Estimates, from a fitted model

For each compound: ML-estimated modulus of compression [GPa]; ML-estimated highest Raman-active frequency [THz]; ML-estimated elastic modulus [GPa]; ML-estimated isotropic shear modulus [GPa]; ML-estimated total thermal conductivity [W/(m K)]
Mo0.9Fe0.1 | 262, 8.45, 310, 114, 29.1
Ru3B | 307, 17.1, 310, 113, 17.7
SmCl3O12 | 35.0, 36.9, 37, 14.8, 1.62
Mg3Cs6NaH13 | 14.0, 35.8, 25, 10.1, 1.26
Nb17Si31 | 191, 12.1, 360, 152, 25.9
SrSi12Ni4 | 128, 13.1, 180, 70, 16.0
Sr3Yb2Hf3Be39 | 102, 24.4, 200, 87, 19.3
CdNaF3 | 57, 13.5, 58, 22.9, 2.27
Ti2AsNi | 147, 9.83, 200, 77, 10.6
NbPO4 | 60, 33.9, 110, 44.3, 3.63
Nb2CdGe2Pb9O19 | 57, 25.5, 71, 27.4, 0.79
Cs2SeI6 | 12.3, 5.63, 15, 5.7, 0.416
Ag2Ba2SeTe2 | 37.4, 5.08, 48, 18.8, 0.56
Sb2SeBr | 28.9, 6.11, 30, 12.0, 0.82
LiNdTiO4 | 124, 23.8, 170, 68, 2.01
Sn0.8Ge0.2S | 34.8, 9.33, 46, 19.6, 0.88
Yb0.95Ho0.05O (Fm-3m) | 127, 10.3, 170, 70, 2.67
KRhF4 | 55, 16.8, 64, 25.0, 2.36
Mg3InBiTe4S2 | 34.9, 10.1, 39, 15.2, 0.71
Mg2SiSe4 | 51, 13.5, 67, 26.6, 1.66
Mn0.01Ni0.99H2O2 | 55, 111, 90, 38.9, 7.5
Ca0.85Tb0.15VO3.036 | 176, 23.1, 230, 92, 2.32
Ca0.3Cd0.7CO3 | 93, 43.9, 80, 31.9, 2.01
NaBr0.85Cl0.15 | 21.5, 5.01, 29, 12.0, 2.00